All values below are estimates from a machine-learned model of what the named method would give, not calculations or measurements. Some random noise has been added.

Going by ML-estimated HSE06 hybrid DFT, the binding energy Eb (neutral pair from neutral constituents, positive = bound) for the N_i–Ta_i pair in zinc-blende Si0.5Ge0.5 (ordered alloy phase) should be about 2.0 eV.
For the segregation energy (minimum dopant energy over interface sites minus its energy within the semiconductor) of a single fluorine interstitial where Ta meets Ge (110) (remark: an idealized interface), ML-estimated r2SCAN meta-GGA yields about -1.9 eV.
Note on a substitutional Na dopant neighboring a substitutional S dopant in diamond (C): binding energy (positive if they attract) (between neutral defects) with ML-estimated HSE06 hybrid DFT is 5.7 eV.
The binding energy of the complex for neutral defects (energy cost of separating the pair) for the Ni(i)–Sc(i) pair in diamond cubic Si, according to ML-estimated HSE06 hybrid DFT, is about 1.03 eV.
Note on the cobalt interstitial at the interface of Ge (001) with an overlayer of Ca (remark: an idealized interface): solute segregation energy (energy with the dopant at its preferred interface site less that with it in the semiconductor) with ML-estimated r2SCAN meta-GGA is -1.7 eV.
According to ML-estimated r2SCAN meta-GGA, the interfacial segregation energy for titanium at an interstitial site in the interfacial region of YGe/SiGe (110) (remark: an idealized interface) equals about -1.4 eV.
The predicted work of separation (relaxed, with the impurity staying on whichever surface gives the lower energy) for Pb (111)/MgO (110) (rock salt structure) with boron at a coverage of 0.57 ML between film and substrate (remark: not checked against measurements), using ML-estimated r2SCAN meta-GGA, is 0.8 J/m².
Based on ML-estimated r2SCAN meta-GGA, the segregation energy (best interface site versus semiconductor bulk, negative values favour pile-up) for sulfur at an interstitial site in the interfacial region of Au (fcc)/Si (110) (remark: an idealized interface) is estimated at -1.72 eV.
Here the association energy (neutral pair from neutral constituents, positive means attraction) for a nearest-neighbor $\mathrm{Hf_{Si}}$–$\mathrm{P_{O}}$ pair in quartz (SiO$_2$) (P3$_2$21, no. 154) is given by ML-estimated HSE06 hybrid DFT as about -0.2 eV.
